Estimates from a network trained on simulations for materials that may not exist (not first-principles results):

Task: estimate the ML-HSE06 result for a (110)-oriented surface of tetragonal AlO(OH) (aluminum oxyhydroxide) (I4/m, No. 87) (from the bulk band edges).
Answer: E_vac − E_VBM 7.93 eV

Q: What does ML-r2SCAN give for orthorhombic Al2Ni5Sb (Fmmm, No. 69)?
A: The predicted E_gap is 0.00 eV.